These calculated values have been blurred a little, so none is exact.

Entry for a Ga dopant on a P site in zinc-blende InP (F-43m, cubic): approximate r2SCAN meta-GGA E(0/-1) - E_VBM = 0.67 eV.
Within the approximate r2SCAN meta-GGA approximation, the E(+1/0) - E_VBM for a Ge dopant on a Zr site neighboring a Hf dopant on a Zr site in monoclinic ZrO2 (P21/c, monoclinic) takes the value 0.0 eV.
Result for a F dopant on an O site neighboring a Ge dopant on a La site in hexagonal La2O3 (P-3m1, trigonal) (remark: the host may rearrange around F_O–Ge_La(-2)), approximate r2SCAN meta-GGA level, E(0/-2) - E_VBM: 3.50 eV.
Estimated E(+2/+1) - E_VBM for a Cl dopant on a S site neighboring a Re dopant on a Mo site in 2H-MoS2 (approximate r2SCAN meta-GGA): about -0.23 eV.
Note on a N dopant on an O site neighboring a N dopant on an O site in argutite (GeO2) (remark: the host may rearrange around N_O–N_O(+4)): E(+4/+3) - E_VBM with approximate PBE0 is 1.13 eV.
The approximate r2SCAN meta-GGA result for the E(-1/-3) - E_VBM of a Ge dopant on a Zr site neighboring a Sc dopant on a Zr site in monoclinic ZrO2 is 3.14 eV.
Here the E(0/-2) - E_VBM for a B dopant on a Si site neighboring an O dopant on a N site in beta-Si3N4 is given by approximate PBE0 as about 5.3 eV.
The approximate PBE0 E(+1/0) - E_VBM for a C dopant on an O site neighboring a vacant O site in alpha-Al2O3 is 4.27 eV.
